# Predictions of a model fitted to DFT for real and hypothetical materials (not first-principles results)

Calculations on the Ca-Ru-Sn compound CaRuSn4 (I4/mcm, no. 140) with ML-r2SCAN yield an E_f of -0.34 eV/atom.
With ML-r²SCAN with HSE06 band edges, we obtain for ScIn3 on InGaAs2(001) (remark: this method failed a lab check) an n-type Schottky barrier height of -0.40 eV.
Calculations on a (110) slab of beryllium copper fluoride (Be2CuF6) (Cmce, no. 64) (from the bulk band edges) with ML-HSE06 yield an E_vac − E_VBM of 10.41 eV.
With ML-r²SCAN+rVV10, we obtain for bilayer In2S5 (remark: this method failed a lab check) a work of adhesion (Wad) of 0.380 J/m2.
Calculations on ZnIn2Bi (P-4m2) with ML-r²SCAN+rVV10 yield a predicted band-gap energy of 0.00 eV.
With ML-r2SCAN, we obtain for a (111) slab of Mg-Mn-Al-Ga compound MgMn2Al5Ga3 (Pm-3m, no. 221) a workfunction of 4.19 eV.
With ML-r2SCAN, we obtain for the Y-Cu-In compound Y2CuIn (P4/mmm, no. 123) an elastic shear modulus of 34.3 GPa.
Calculations on a film of fcc Al (110) on L12 ScRh3 (100) with ML-r²SCAN+rVV10 (remark: this method failed a lab check) yield an ideal work of separation (W_sep) of 5.55 J/m2.
Calculations on a-In0.7Pr0.3O1.5/GaN with ML-r²SCAN with hybrid band edges (remark: a learned potential made the glass; this method failed a lab check; 4f levels left out) yield a conduction band offset (In0.7Pr0.3O1.5 minus GaN) of -0.94 eV.
Calculations on the junction between In0.5625Ga0.4375P and GaAs0.8125Sb0.1875, pseudomorphic on InP(001) with ML-HSE06 with spin–orbit coupling (remark: this method failed a lab check) yield a CBO (GaAs0.8125Sb0.1875 relative to In0.5625Ga0.4375P) of -0.24 eV.
Calculations on Ge migration by the interstitial mechanism in YGe2 (Fddd) (path: the easiest) with ML-r²SCAN on a learned potential's paths yield a migration energy ΔEm of 0.17 eV.
With ML-r2SCAN, we obtain for a (001) slab of gallium borate (GaBO3) (C2/m, no. 12) a surface energy γ of 0.85 J/m2.